All values below are estimates from a machine-learned model of what the named method would give, not calculations or measurements. Some random noise has been added.

System: the O_i defect bound to the dopant-decorated vacancy Bi4V in diamond cubic silicon (Fd-3m); functional: ML-estimated hybrid DFT (HSE06); incremental binding energy (separate cluster and interstitial minus the combined complex, all neutral): 0.98 eV.
For the pairing energy for neutral pair from neutral constituents (> 0 is attractive) for a complex of silicon-site fluorine and interstitial vanadium in zinc-blende Si₀.₅Ge₀.₅ (F4̄3m, no. 216, an ordered alloy), the ML-estimated hybrid DFT (HSE06) value is 1.9 eV.
At the ML-estimated hybrid DFT (HSE06) level, the pairing energy (neutral pair from neutral constituents, > 0 is attractive) for a pair made of Bi at a substitutional site and an interstitial W atom in α-Ge is 0.04 eV.
The entry for the C<sub>Ge</sub>–Sb<sub>Ge</sub> pair in zinc-blende Si<sub>0.5</sub>Ge<sub>0.5</sub> (F-43m, #216, an ordered alloy) records the ML-estimated hybrid DFT (HSE06) E<sub>b</sub> for neutral defects (> 0 is attractive) as 0.3 eV.
If you need the stepwise interstitial binding energy for Ge containing the Al interstitial attached to the N2V cluster (remark: all defects neutral), ML-estimated hybrid DFT (HSE06) gives 4.9 eV.
The predicted binding energy of the added interstitial for one S atom in an interstitial position attached to the MgV complex in Ge (germanium) (remark: all defects neutral), using ML-estimated hybrid DFT (HSE06), is about 2.83 eV.
Going by ML-estimated hybrid DFT (HSE06), the binding energy (positive if they attract) (between neutral defects) for the Au-Mn pair (Au_i–Mn_i) in zinc-blende Si0.5Ge0.5 (F-43m, alloy with ordered site occupancy) should be 1.04 eV.
Entry for the Nb_Si–Zn_Si center in Si (elemental silicon): ML-estimated hybrid DFT (HSE06) binding energy of the complex (isolated defects minus complex) for neutral defects = 1.6 eV.
If ML-estimated hybrid DFT (HSE06) is used for the vacancy-dopant cluster Te3BeV in diamond-cubic Ge (Fd-3m), the resulting total binding energy (energy released on assembling the neutral cluster from isolated neutral defects) is about 7.97 eV.
The pair binding energy (positive means attraction) for neutral defects obtained with ML-estimated hybrid DFT (HSE06) for Cr on Si's site next to Ni on Si's site in diamond cubic Si (Fd-3m) is about 0.73 eV.
Using ML-estimated hybrid DFT (HSE06), we find that the total cluster binding energy for a vacancy decorated with three Ga and one Sb on adjacent substitutional sites in diamond-cubic germanium (Fd-3m, #227) (remark: all defects neutral) is 3.4 eV.
Turning to the Si_Ge–Br_Ge complex in α-Ge, the ML-estimated hybrid DFT (HSE06) E_bind (neutral pair from neutral constituents, energy cost of separating the pair) amounts to about 0.10 eV.
The ML-estimated hybrid DFT (HSE06) result for the stepwise interstitial binding energy of the vacancy-dopant cluster Be3V in Si after capturing the Hf_i defect (remark: all defects neutral) is 2.7 eV.
